Rough figures, taken from calculations and perturbed at random.

Approximate DFT-r2SCAN | the complex formed by a Ti dopant on a Zr site and a vacant O site in monoclinic zirconium dioxide (No. 14) | lowest energy found relative to the nearest pair (charge +2, 4.91 Å apart) | about 0.7 eV
In this work, the valence band offset (In0.5Al0.5As less InP) for the junction between the In<sub>0.5</sub>Al<sub>0.5</sub>As layer and the underlying (001)-oriented InP at the approximate DFT-HSE06 level is 0.33 eV.
Using approximate DFT-r2SCAN, we find that the vacancy formation energy for vacancy-assisted diffusion of substitutional Re on Ru sites in hcp ruthenium is 3.19 eV.
With the approximate DFT-r2SCAN functional, the vacancy formation energy for vacancy-assisted diffusion of substitutional Re on W sites in bcc tungsten (remark: The final single points moved r2SCAN's barrier by +0.27 eV, so it depends on the k-points, or on which electronic state a run finds) works out to about 3.23 eV.
When the complex formed by a C dopant on an O site and a S dopant on an O site in β-gallium(III) oxide (No. 12) is treated with approximate DFT-HSE06, the metastable transition level above valence band (+3/+2) is 1.63 eV.
This section concerns a largely disordered PbW gate on HfO<sub>2</sub>, with 7 interfacial O atoms per nm² (remark: a learned potential made the glass), whose unrelaxed work of separation in approximate DFT-r2SCAN is about 2.3 J/m².
The approximate DFT-HSE06 binding energy (positive if they attract) (Fermi level at the conduction band's bottom) for Ga on Ge's site next to interstitial H in rutile GeO2 (P42/mnm) is about 0.5 eV.
What does approximate DFT-r2SCAN give for the lowest energy found relative to the nearest pair (charge +2, 5.23 Å apart) of F on O's site next to Zr on Y's site in cubic Y2O3 (Ia-3)? -0.4 eV.
According to approximate DFT-HSE06, the segregation energy (from the interior of Si0.75Ge0.25) for the Si<sub>0.75</sub>Ge<sub>0.25</sub>/Si(110) heterostructure with an interfacial Ge or Si atom replaced by Se (1.19×10¹⁴ per cm²) (remark: the alloy is an ordered stand-in) equals 0.10 eV.
At the approximate DFT-r2SCAN level, the top of the highest hop in which the guest moves for vacancy-assisted diffusion of substitutional Ti on Zn sites in wurtzite zinc oxide (net charge 0) is 1.78 eV.
For MgTe(10-10)/CsHgF<sub>3</sub>(100), the approximate r2SCAN+rVV10 with HSE06 band edges valence offset (film less substrate) is 2.1 eV.
With the approximate r2SCAN (VASP, relaxed) functional, the segregation energy from the bulk for boron incorporated interstitially in an amorphous Ti<sub>0.50</sub>(Si,Ge)0.50 film contacting Si<sub>0.5</sub>Ge<sub>0.5</sub> (site 3 of sample 16, with 3 titanium, 4 germanium and 1 silicon neighbors) works out to 0.06 eV.
Note on Sn migration by the interstitial mechanism in YF3 (Pnma, orthorhombic, charge 0): upper bound on the migration barrier (in all three dimensions) with approximate DFT-r2SCAN is about 1.7 eV.
Going by approximate DFT-r2SCAN, the shift of the band offsets (AlAs less GaAs) for Bi incorporated on the As sublattice at the AlAs-on-GaAs(001) interface (1.56×10¹⁴ per cm²) should be about -0.01 eV.
